According to ML-r2SCAN, Zr2Mo3Si4 (zirconium molybdenum silicide) [Pnma] has a bare plasma frequency ωpl of 2.3 eV. At the ML-HSE06 level, Ce2WSiN6 [P-1] shows a predicted VBM–CBM gap of 2.1 eV. According to ML-r2SCAN+rVV10, Cu as a dilute alloying solute in Sb (elemental antimony) [R-3m] has a solution energy referenced to the solute's elemental chemical potential of 1.1 eV. At the ML-r2SCAN level, amorphous Fe84B9P7 (remark: a learned potential made the glass) shows a formation energy relative to the pure elements of 0.0 eV atom⁻¹. According to ML-r2SCAN+rVV10 with HSE06 band edges, Fm-3m La(100)/Pnma SrSnO3(101), coincidence cell 2 (remark: this method failed a lab check) has an n-type Schottky barrier height of -0.5 eV. At the ML-r2SCAN with HSE06's shift level, amorphous As14Ge30P16Te40 (remark: a learned potential made the glass; this method failed a lab check) shows a predicted optical band gap Eg from the Tauc plot of 0.5 eV. At the ML-r2SCAN+U level, Sn8O13 (tin oxide) [R-3] (remark: without LO-TO splitting) shows a maximum zone-center phonon frequency (no LO-TO splitting) of 727 1/cm. According to ML-r2SCAN, NaTlYInS4 [P2/m] has a predicted VBM–CBM gap of 1.1 eV. At the ML-r2SCAN level, the Nb-Ga-Fe-Pd compound Nb3Ga3Fe5Pd2 [Cmcm] shows an electrical resistivity at 300 K of 90 μΩ-cm. At the ML-r2SCAN+D3 level, a-AlAsSe (atomic ratio Al:As:Se = 7:49:44) (remark: a learned potential made the glass) shows an energy of formation (E_form) of -0.1 eV atom⁻¹. According to ML-HSE06, La3GaWO6S3 [P63/m] has a high-frequency dielectric constant ε∞ of 5.6. At the ML-r2SCAN+rVV10 level, the Ga5P2Te4 homobilayer (remark: this method failed a lab check) shows an ideal work of separation of 0.29 J/m2. According to ML-r2SCAN with HSE06's shift, a-GaSbSe (atomic ratio Ga:Sb:Se = 24:11:65) (remark: a learned potential made the glass; this method failed a lab check) has a predicted optical band gap Eg from the Tauc plot of 1.5 eV. At the ML-r2SCAN level, Ga as a dilute alloying solute in Ir (iridium) [Fm-3m] shows a solution energy referenced to the solute's elemental chemical potential of -0.5 eV. According to ML-r2SCAN, the (001) face of Er2W4O15 (erbium tungsten oxide) [P-1] (from the bulk band edges) (remark: 4f levels left out) has a valence band maximum below the vacuum level of 8.9 eV. At the ML-GW (G0W0 from r2SCAN) level, YSiBO5 [P3121] shows a predicted VBM–CBM gap of 8.5 eV. At the ML-r2SCAN level, the (114) face of Mn-Rh-Zn compound MnRh5Zn2 [I4/mmm] shows a vacuum work function of 4.8 eV. According to ML-r2SCAN, CsBaBi [Pnma] (temperature: 300) has an isotope-pure κph at T = 300 K, averaged over directions (BTE, r2SCAN) of 0.5 W/(m·K). According to ML-r2SCAN, a-Sc20.8La19.2O60 (remark: a learned potential made the glass) has an energy of formation (E_form) of -3.4 eV atom⁻¹. At the ML-r2SCAN level, the neutral N vacancy (V_N) in LiTi3CN3 [Pm-3m] (N-rich) shows a formation enthalpy of 2.1 eV. According to ML-r2SCAN, CsMgSb (cesium magnesium antimonide) [P4/nmm] has an electronic dielectric permittivity εel (r2SCAN meta-GGA) of 6.7. According to ML-r2SCAN, RbB8As3P6 [Pm] has an electronic dielectric permittivity εel (r2SCAN meta-GGA) of 7.7. At the ML-r2SCAN level, BaPbGe2O6 [Cmcm] (remark: without LO-TO splitting) shows a maximum zone-center phonon frequency (no LO-TO splitting) of 893 1/cm. At the ML-r2SCAN level, a single Ge ↔ Co site swap in ZrCo2Ge2 (zirconium cobalt germanide) [P-6m2] (charge: 0) shows an antisite pair formation energy (nearby sites) of 2.1 eV.